Machine-learning estimates, not calculations

ML-predicted r2SCAN+rVV10 gives cubic La (100) on a WN (10-12) substrate an interface separation energy of 3.39 J/m².
ML-predicted r2SCAN+rVV10 predicts that Ag (001)/N-ended antiperovskite-type Ti3AlN (111) (remark: this method has passed no lab check, and failed one on pairs that react) has a work of interfacial separation per unit area of 1.91 J/m².
ML-predicted r2SCAN+rVV10 predicts that NiB (111) on a Co2MnSi (110) substrate has an interface separation energy of 3.83 J/m².
ML-predicted r2SCAN+rVV10 predicts that TiB2 (0001) on a HfIr3 (100) substrate has an interface separation energy of 6.8 J/m².
ML-predicted r2SCAN+rVV10 predicts that CaZrO3 (010) on a ThOS (001) substrate has an interface separation energy of 1 J/m².
ML-predicted r2SCAN+rVV10 gives PtCoO2 (0001) on a HfSiS (001) substrate an interface separation energy of 3.21 J/m².
ML-predicted r2SCAN+rVV10 predicts that LaTe (100) on an IrO2 (100) substrate has an interface separation energy of 3.05 J/m².
ML-predicted r2SCAN+rVV10 gives MgAl2O4 (110) on an ilmenite-type CaSnO3 (10-14) substrate an interface separation energy of 1.85 J/m².
ML-predicted r2SCAN+rVV10 predicts that Nb5Te4 (100) on a TbZn (100) substrate has an interface separation energy of 1.61 J/m².
ML-predicted r2SCAN+rVV10 gives Pm-3m Ni3Ge(100) on Pnma TiSi(110) an interface separation energy of 4.82 J/m².
ML-predicted r2SCAN+rVV10 predicts that bcc W (100) on a BeS (100) substrate (remark: this method failed a lab check: work of separation) has an interface separation energy of 2.77 J/m².
ML-predicted r2SCAN+rVV10 gives PdF4 (010) on a SrTiO3 (100) substrate an interface separation energy of 1.88 J/m².
ML-predicted r2SCAN+rVV10 predicts that ZnGa2S4 (100) on a CuCl (100) substrate has an interface separation energy of 1.06 J/m².
ML-predicted r2SCAN+rVV10 gives PtGe2 (110) on a Ti2C (100) substrate an interface separation energy of 2.58 J/m².
ML-predicted r2SCAN+rVV10 predicts that P42/mnm ZnSb2O6(100) on Fm-3m Ba2MgWO6(100) has an interface separation energy of 0.89 J/m².
ML-predicted r2SCAN+rVV10 gives P-6m2 LiPd(10-10) on Pm-3m YZn(100) an interface separation energy of 3.57 J/m².